zirconium(0001) contact on barium zinc oxysulfide (010) | ML-r2SCAN+rVV10 with HSE06 band edges (remark: this method failed a lab check) | Schottky barrier to the conduction band 0.48 eV
Mg3MnV4Ga4O16 (P4/mmm) | ML-r2SCAN+U+rVV10 | electron band mass 3.8 m₀
ScW2B4 (Immm) | ML-DFT (PBEsol) | formation energy from the elements -0.67 eV atom⁻¹
CaGa2 (R-3m) | ML-DFT (r2SCAN) | average linear thermal expansivity at T = 300 K 16.1 10⁻⁶/K